Machine-learning estimates, not calculations

{"formula": "4H-SiC", "sg": "P63mc", "case": "palladium on the silicon site next to the silicon vacancy", "xc": "ML-HSE06", "binding energy when E_F lies at mid-gap [eV]": 0.46}
{"formula": "wurtzite GaN", "sg": "P63mc", "case": "nearest-neighbour configuration of one C atom in place of a host N atom and Nb at a site normally held by Ga", "xc": "ML-HSE06", "binding energy at E_F = the valence band's top [eV]": 0.39}
{"formula": "α-quartz SiO2", "case": "Sb on the Si sublattice and substitutional As on the Si site side by side", "xc": "ML-HSE06", "binding energy for As_Si(+1) + Sb_Si(+1) → As_Si–Sb_Si(+2) [eV]": -0.92}
{"formula": "sapphire (Al2O3)", "case": "interstitial Cu next to Si occupying one Al site", "xc": "estimated HSE06", "energy gain upon Si_Al(+1) + Cu_i(+3) → Si_Al–Cu_i(+4) [eV]": -1.03}